Machine-learning estimates for possibly hypothetical materials (not simulated directly).

CdMgTe (Cd fraction 0.5)/Cd$_{0.5625}$Mg$_{0.4375}$S$_{0.5}$Se$_{0.5}$ heterojunction, (001) orientation, at the in-plane lattice constant of Zn$_{0.5625}$Cd$_{0.4375}$Te | ML-HSE06+SOC (remark: this method failed a lab check) | band offset CBM(Cd$_{0.5625}$Mg$_{0.4375}$S$_{0.5}$Se$_{0.5}$) − CBM(Cd$_{0.5}$Mg$_{0.5}$Te): -0.7 eV
In$_{0.4375}$Al$_{0.5625}$As$_{0.4375}$P$_{0.5625}$/GaAsSb (Sb fraction 0.8125) heterojunction, (001) orientation, at the in-plane lattice constant of ZnSe | ML-HSE06+SOC (remark: this method failed a lab check) | band offset CBM(GaAs$_{0.1875}$Sb$_{0.8125}$) − CBM(In$_{0.4375}$Al$_{0.5625}$As$_{0.4375}$P$_{0.5625}$): 0.0 eV
Zn$_{0.125}$Cd$_{0.875}$S$_{0.125}$Se$_{0.875}$/AlAsSb (Sb fraction 0.75) heterojunction, (001) orientation, at the in-plane lattice constant of InP | ML-HSE06+SOC (remark: this method failed a lab check) | band offset CBM(AlAs$_{0.25}$Sb$_{0.75}$) − CBM(Zn$_{0.125}$Cd$_{0.875}$S$_{0.125}$Se$_{0.875}$): 1.0 eV
In0.8125Ga0.1875As0.625P0.375/In0.9375Al0.0625As on In0.5Al0.5P(001) | ML-HSE06+SOC (remark: this method failed a lab check) | band offset CBM(In$_{0.9375}$Al$_{0.0625}$As) − CBM(In$_{0.8125}$Ga$_{0.1875}$As$_{0.625}$P$_{0.375}$): -0.1 eV
CdSSe (Se fraction 0.4375)/In$_{0.875}$Ga$_{0.125}$As$_{0.375}$P$_{0.625}$ heterojunction, (001) orientation, at the in-plane lattice constant of GaSb | ML-HSE06+SOC (remark: this method failed a lab check) | band offset CBM(In$_{0.875}$Ga$_{0.125}$As$_{0.375}$P$_{0.625}$) − CBM(CdS$_{0.5625}$Se$_{0.4375}$): -0.1 eV
In$_{0.375}$Al$_{0.3125}$Ga$_{0.3125}$P/GaAsP (P fraction 0.1875) heterojunction, (001) orientation, at the in-plane lattice constant of GaAs | ML-HSE06+SOC (remark: this method failed a lab check) | band offset CBM(GaAs$_{0.8125}$P$_{0.1875}$) − CBM(In$_{0.375}$Al$_{0.3125}$Ga$_{0.3125}$P): -0.1 eV
ZnS0.375Te0.625/In0.3125Ga0.6875P on GaAs(001) | ML-HSE06+SOC (remark: this method failed a lab check) | band offset CBM(In$_{0.3125}$Ga$_{0.6875}$P) − CBM(ZnS$_{0.375}$Te$_{0.625}$): -0.2 eV
Ge/AlGaAs (Al fraction 0.4375) heterojunction, (001) orientation, at the in-plane lattice constant of Si$_{0.6875}$Ge$_{0.3125}$ | ML-HSE06+SOC (remark: this method failed a lab check) | band offset CBM(Al$_{0.4375}$Ga$_{0.5625}$As) − CBM(Ge): 0.1 eV
In0.25Ga0.75Sb/In0.0625Al0.9375As0.5625Sb0.4375 on GaAs(001) | ML-HSE06+SOC (remark: this method failed a lab check) | band offset CBM(In$_{0.0625}$Al$_{0.9375}$As$_{0.5625}$Sb$_{0.4375}$) − CBM(In$_{0.25}$Ga$_{0.75}$Sb): 0.0 eV
In0.25Ga0.75As/ZnS0.375Se0.625 on GaAs(001) | ML-HSE06+SOC (remark: this method failed a lab check) | band offset CBM(ZnS$_{0.375}$Se$_{0.625}$) − CBM(In$_{0.25}$Ga$_{0.75}$As): 0.4 eV
In$_{0.4375}$Al$_{0.5625}$As$_{0.5}$P$_{0.5}$/AlGaAs (Al fraction 0.1875) heterojunction, (001) orientation, at the in-plane lattice constant of InP | ML-HSE06+SOC (remark: this method failed a lab check) | band offset CBM(Al$_{0.1875}$Ga$_{0.8125}$As) − CBM(In$_{0.4375}$Al$_{0.5625}$As$_{0.5}$P$_{0.5}$): -0.3 eV
InAs/In$_{0.625}$Ga$_{0.375}$As$_{0.375}$P$_{0.625}$ heterojunction, (001) orientation, at the in-plane lattice constant of GaSb | ML-HSE06+SOC (remark: this method failed a lab check) | band offset CBM(In$_{0.625}$Ga$_{0.375}$As$_{0.375}$P$_{0.625}$) − CBM(InAs): 0.3 eV
In$_{0.3125}$Ga$_{0.6875}$As$_{0.8125}$Sb$_{0.1875}$/In$_{0.1875}$Al$_{0.125}$Ga$_{0.6875}$P heterojunction, (001) orientation, at the in-plane lattice constant of GaP | ML-HSE06+SOC (remark: this method failed a lab check) | band offset CBM(In$_{0.1875}$Al$_{0.125}$Ga$_{0.6875}$P) − CBM(In$_{0.3125}$Ga$_{0.6875}$As$_{0.8125}$Sb$_{0.1875}$): 0.4 eV
HgMgS (Hg fraction 0.0625)/SiGe (Ge fraction 0.125) heterojunction, (001) orientation, at the in-plane lattice constant of GaAs | ML-HSE06+SOC (remark: this method failed a lab check) | band offset CBM(Si$_{0.875}$Ge$_{0.125}$) − CBM(Hg$_{0.0625}$Mg$_{0.9375}$S): -0.6 eV
SiGe (Ge fraction 0.21875)/ZnCdSe (Zn fraction 0.75) heterojunction, (110) orientation, at the in-plane lattice constant of Ge | ML-HSE06+SOC (remark: this method failed a lab check) | band offset CBM(Zn$_{0.75}$Cd$_{0.25}$Se) − CBM(Si$_{0.78125}$Ge$_{0.21875}$): 0.1 eV
Hg0.375Cd0.625Se/In0.1875Ga0.8125Sb on In0.25Ga0.75Sb(001) | ML-HSE06+SOC (remark: this method failed a lab check) | band offset CBM(In$_{0.1875}$Ga$_{0.8125}$Sb) − CBM(Hg$_{0.375}$Cd$_{0.625}$Se): 0.8 eV
ZnS0.4375Te0.5625/GaAs0.75P0.25 on GaAs(001) | ML-HSE06+SOC (remark: this method failed a lab check) | band offset CBM(GaAs$_{0.75}$P$_{0.25}$) − CBM(ZnS$_{0.4375}$Te$_{0.5625}$): -0.3 eV
ZnSe/MgSSe (Se fraction 0.6875) heterojunction, (001) orientation, at the in-plane lattice constant of InP | ML-HSE06+SOC (remark: this method failed a lab check) | band offset CBM(MgS$_{0.3125}$Se$_{0.6875}$) − CBM(ZnSe): 0.6 eV
In0.4375Ga0.5625P/Ge on GaAs(001) | ML-HSE06+SOC (remark: this method failed a lab check) | band offset CBM(Ge) − CBM(In$_{0.4375}$Ga$_{0.5625}$P): -0.2 eV
InGaP (In fraction 0.5625)/In$_{0.3125}$Al$_{0.5625}$Ga$_{0.125}$P heterojunction, (110) orientation, at the in-plane lattice constant of In$_{0.25}$Ga$_{0.75}$As | ML-HSE06+SOC (remark: this method failed a lab check) | band offset CBM(In$_{0.3125}$Al$_{0.5625}$Ga$_{0.125}$P) − CBM(In$_{0.5625}$Ga$_{0.4375}$P): 0.2 eV
Si$_{0.15625}$Ge$_{0.78125}$Sn$_{0.0625}$/Ge heterojunction, (001) orientation, at the in-plane lattice constant of AlAs | ML-HSE06+SOC (remark: this method failed a lab check) | band offset CBM(Ge) − CBM(Si$_{0.15625}$Ge$_{0.78125}$Sn$_{0.0625}$): 0.0 eV
In$_{0.3125}$Al$_{0.6875}$As$_{0.875}$Sb$_{0.125}$/ZnSSe (Se fraction 0.6875) heterojunction, (001) orientation, at the in-plane lattice constant of GaAs | ML-HSE06+SOC (remark: this method failed a lab check) | band offset CBM(ZnS$_{0.3125}$Se$_{0.6875}$) − CBM(In$_{0.3125}$Al$_{0.6875}$As$_{0.875}$Sb$_{0.125}$): -0.1 eV
In$_{0.3125}$Al$_{0.6875}$As$_{0.5}$P$_{0.5}$/Al$_{0.375}$Ga$_{0.625}$As$_{0.5625}$P$_{0.4375}$ heterojunction, (110) orientation, at the in-plane lattice constant of GaAs | ML-HSE06+SOC (remark: this method failed a lab check) | band offset CBM(Al$_{0.375}$Ga$_{0.625}$As$_{0.5625}$P$_{0.4375}$) − CBM(In$_{0.3125}$Al$_{0.6875}$As$_{0.5}$P$_{0.5}$): 0.2 eV
GaSb/In$_{0.5625}$Al$_{0.4375}$As$_{0.75}$Sb$_{0.25}$ heterojunction, (001) orientation, at the in-plane lattice constant of InP | ML-HSE06+SOC (remark: this method failed a lab check) | band offset CBM(In$_{0.5625}$Al$_{0.4375}$As$_{0.75}$Sb$_{0.25}$) − CBM(GaSb): -0.4 eV